Machine-learning estimates, not calculations

Q: What does ML-estimated r²SCAN+rVV10 give for the tetragonal CoGa3(111)/hexagonal Li3As(10-10) interface (remark: this method failed a lab check: work of separation)?
A: The ideal work of separation (W_sep) is 1.09 J/m².

Q: What does ML-estimated r²SCAN+rVV10 give for the rhombohedral Ni3Se2(10-11)/monoclinic NdSe2(100) interface (remark: this method failed a lab check: work of separation)?
A: The ideal work of separation (W_sep) is 1.11 J/m².

Q: What does ML-estimated r²SCAN+rVV10 give for I41/amd YSi2(103) on Fm-3m Pt(110)?
A: The ideal work of separation (W_sep) is 4.53 J/m².

Task: estimate the ML-estimated r²SCAN+rVV10 result for Fm-3m TaN(100) on P213 RhSi(100).
Answer: ideal work of separation (W_sep) 2.38 J/m²

Task: estimate the ML-estimated r²SCAN+rVV10 result for the cubic ScPt3(100)/α-B6O(0001) interface (remark: this method failed a lab check: work of separation).
Answer: ideal work of separation (W_sep) 3.9 J/m²

Task: estimate the ML-estimated r²SCAN+rVV10 result for the cubic Nb3Ge(111)/monoclinic MoTe2(001) interface.
Answer: ideal work of separation (W_sep) 1.92 J/m²

Task: estimate the ML-estimated r²SCAN+rVV10 result for the tetragonal NbRu(101)/CuAu-I-type MnPt(001) interface.
Answer: ideal work of separation (W_sep) 4.21 J/m²

Task: estimate the ML-estimated r²SCAN+rVV10 result for the tetragonal MnGa(001)/orthorhombic RuP2(101) interface (remark: this method failed a lab check: work of separation).
Answer: ideal work of separation (W_sep) 3.4 J/m²

Task: estimate the ML-estimated r²SCAN+rVV10 result for Pt3Sn(111) deposited on Ti-terminated PbTiO3(100) (tetragonal perovskite type) (remark: this method failed a lab check: a work of adhesion's change between two substrates).
Answer: separation work 1.1 J/m²

Task: estimate the ML-estimated r²SCAN+rVV10 result for P63/mcm Hf5Si3(0001) on Cmcm La3TaO7(110) (remark: this method failed a lab check: work of separation).
Answer: ideal work of separation (W_sep) 2.34 J/m²

Q: What does ML-estimated r²SCAN+rVV10 give for the cubic Laves phase YRh2(111)/cubic KCl(100) interface (remark: this method failed a lab check: work of separation)?
A: The ideal work of separation (W_sep) is 0.73 J/m².

Task: estimate the ML-estimated r²SCAN+rVV10 result for the tetragonal BaTiO3(100)/cubic HgF2(110) interface.
Answer: ideal work of separation (W_sep) 1.47 J/m²

Task: estimate the ML-estimated r²SCAN+rVV10 result for the CsCl-type TiTc(110)/antifluorite K2S(110) interface (remark: this method failed a lab check: work of separation).
Answer: ideal work of separation (W_sep) 1.05 J/m²

Task: estimate the ML-estimated r²SCAN+rVV10 result for the MgCu2-type YNi2(111)/cubic La(100) interface.
Answer: ideal work of separation (W_sep) 2.36 J/m²

Q: What does ML-estimated r²SCAN+rVV10 give for the cubic SrS(100)/cubic SrZrO3(110) interface?
A: The ideal work of separation (W_sep) is 0.69 J/m².

Q: What does ML-estimated r²SCAN+rVV10 give for P21/m MoTe2(001) on I4/m Ti5Se4(100)?
A: The ideal work of separation (W_sep) is 0.37 J/m².

Q: What does ML-estimated r²SCAN+rVV10 give for the cubic TaIr3(110)/rhombohedral MoS2(0001) interface (remark: this method failed a lab check: work of separation)?
A: The ideal work of separation (W_sep) is 2.04 J/m².

Task: estimate the ML-estimated r²SCAN+rVV10 result for the CsCl-type TbMg(111)/rhombohedral La4Ti3O12(01-12) interface (remark: this method failed a lab check: work of separation).
Answer: ideal work of separation (W_sep) 2.04 J/m²

Task: estimate the ML-estimated r²SCAN+rVV10 result for the tetragonal MnIr(110)/cubic BaZrO3(100) interface (remark: this method failed a lab check: work of separation).
Answer: ideal work of separation (W_sep) 1.64 J/m²

Q: What does ML-estimated r²SCAN+rVV10 give for the orthorhombic CrB(010)/trigonal HfTe2(0001) interface?
A: The ideal work of separation (W_sep) is 1.47 J/m².

Task: estimate the ML-estimated r²SCAN+rVV10 result for TiN(001) on NiSi2(111) (fluorite structure) (remark: this method has passed no lab check, and failed one on pairs that react).
Answer: separation work 1.7 J/m²

Q: What does ML-estimated r²SCAN+rVV10 give for the bct In(101)/cubic InAs(111)A interface (remark: this method failed a lab check: work of separation)?
A: The ideal work of separation (W_sep) is 1.03 J/m².

Task: estimate the ML-estimated r²SCAN+rVV10 result for the orthorhombic YGe(001)/tetragonal AgGaSe2(110) interface (remark: this method failed a lab check: work of separation).
Answer: ideal work of separation (W_sep) 1.58 J/m²

Task: estimate the ML-estimated r²SCAN+rVV10 result for the rhombohedral PdCoO2(0001)/ε-GaSe(0001) interface (remark: this method failed a lab check: work of separation).
Answer: ideal work of separation (W_sep) 1.82 J/m²